All results below come from a machine-learned surrogate that estimates what the named method would give; none is a calculation or measurement. Some random noise has been added.

ML-predicted r2SCAN+rVV10 puts the impurity-modified work of separation for a film of Mo(110) on LaOCl(001) with 10.7 atoms/nm² of O at the interface (remark: this method failed a lab check: a work of adhesion's change between two substrates) at 0.5 J m⁻².
Turning to corundum-type Al₂O₃(0001) covered first with C impurities at 3.4e14 cm⁻² and then with Cu(001) (remark: not checked against measurements), the ML-predicted r²SCAN work of adhesion (energy per area to part the interface into relaxed surfaces, leaving the impurity where the energy is lower) amounts to 0.74 J m⁻².
We consider a film of Cu(111) on NiGe(111) with an amount of Cr equivalent to 3/4 ML at the interface (remark: not checked against measurements), for which the ML-predicted r²SCAN relaxed film-substrate work of separation is about 3.1 J m⁻².
ML-predicted r²SCAN | LaAlO₃(112̄0) covered first with N impurities at 3.7e14 cm⁻² and then with W(110) (remark: not checked against measurements) | relaxed interfacial work of separation | 1.47 J m⁻²
Turning to Ag(001) deposited over 4.7 N atoms per square nanometre on Ti₂N(101) (remark: not checked against measurements), the ML-predicted r²SCAN work of separation (relaxed separated slabs minus the joined interface, per unit area, with the impurity on its preferred side) amounts to 1.77 J m⁻².
System: the interface between Sb(0001) and WO₂(111) containing 3.6 atoms/nm² of Cl (remark: this method has passed no lab check, and failed one on pairs that react); functional: ML-predicted r2SCAN+rVV10; relaxed interfacial work of separation: 0.3 J m⁻².
Entry for the Au(111)/BaWO₄(001) boundary decorated with S at 9.5 atoms per nm² (remark: not checked against measurements): ML-predicted r²SCAN relaxed film-substrate work of separation = 0.11 J m⁻².
If ML-predicted r2SCAN+rVV10 is used for an overlayer of Rh(111) on ZnO(101̄0) with S at 0.62 monolayer coverage at the buried interface (remark: this method failed a lab check: a work of adhesion's change between two substrates), the resulting impurity-modified work of separation is 0.7 J m⁻².
In the case of the Sn(100)/B-terminated ZrB₂(0001) interface with 6.2e14 atoms/cm² of B (remark: not checked against measurements), the interfacial work of separation from ML-predicted r²SCAN is 0.8 J m⁻².
Within the ML-predicted r²SCAN approximation, the work of separation (relaxed, with the impurity staying on whichever surface gives the lower energy) for the In(101)-on-baddeleyite-type ZrO₂(111) interface carrying 4.0 atoms of F per square nanometre (remark: not checked against measurements) takes the value 1.1 J m⁻².
